Properties predicted by machine learning for possibly hypothetical materials (not simulated directly):

With ML-r²SCAN, we obtain for MgCu5PdPt (Fmm2) a shear modulus μ of 53 GPa.
With an ML model of a dielectric-dependent hybrid + SOC, we obtain for the interface of β-AlInxGa1−xO3 (x = 0.25) with β-(InxGa1−x)2O3 (x = 0.125), pseudomorphic on β-Al0.75Ga1.25O3(001) (remark: this method failed a lab check) a CBO (β-In0.25Ga1.75O3 relative to β-AlIn0.25Ga0.75O3) of -0.73 eV.
Calculations on the interface of SrZrxSn1−xO3 (x = 0.75) with lead titanate, pseudomorphic on KNbO3(001) with an ML model of a dielectric-dependent hybrid + SOC (remark: this method failed a lab check) yield a VBO (SrZr0.75Sn0.25O3 relative to PbTiO3) of -1.68 eV.
With ML-r²SCAN, we obtain for UTe2S (Cmcm) an electron-phonon resistivity at 300 K of 58 uOhm cm.
Calculations on V18H15Cl6NO5 (P1) with ML-r2SCAN+rVV10 yield an electron band mass of 6.1 mₑ.
With ML-r2SCAN+D4, we obtain for the (01-15) surface of Sb2S3 (R-3m) a valence band maximum below the vacuum level of 5.20 eV.
With ML-r²SCAN, we obtain for LaAl6SnPt10 (R-3m) a heat of formation of -1.00 eV per atom.
With an ML model of a learned potential, we obtain for Si33Ti2.3Mg2.3O41.9N20.6 glass a mass density ρm of 2.62 g/cm³.